Calculated results with some random noise added

| Compound | Symmetry | Case | Method | Binding energy (positive if they attract) (N_O(+1) + Sr_Hf(-2) → N_O–Sr_Hf(-1)) [eV] |
|---|---|---|---|---|
| polar orthorhombic HfO<sub>2</sub> | Pca2<sub>1</sub> | complex of a strontium dopant on a hafnium site and a nitrogen dopant on an oxygen site | approximate HSE06 | 0.83 |